# Machine-learning estimates for possibly hypothetical materials (not first-principles results)

Within ML-DFT-r2SCAN, Cs3Ba2Pb3F15 (P-1) is found to have a formation energy from the elements of -3.06 eV atom⁻¹.

Within ML-DFT-r2SCAN, tetragonal NiAuIn2 (P4/mmm, No. 123) is found to have a G of 23.7 GPa.

A (101) slab of monoclinic C12H13NO3 (P21, No. 4) (from the bulk band edges) was studied in ML-DFT-HSE06, where its IP equals 6.29 eV.

Within ML-r2SCAN+U, rhombohedral CuV(SO4)2 (R-3, No. 148) is found to have a valence-band hole effective mass of 8.0 mₑ.